Surrogate-model predictions

compound, system, theory, remark, transition level above valence band (+2/0) [eV]
ferroelectric orthorhombic HfO2, Y substituting for Hf beside a Br atom occupying an O site, estimated HSE06, shallow levels aren't counted, 0.93